Task: estimate the ML-r2SCAN+U result for Na3Li3Fe6Sb8O32 in C2/c.
Answer: spacing between the uppermost valence band and the next one of like spin 0.01 eV

Q: What does ML-r2SCAN meta-GGA give for Ga4In3Au2 in P-1?
A: The elastic constant C12 is 53 GPa.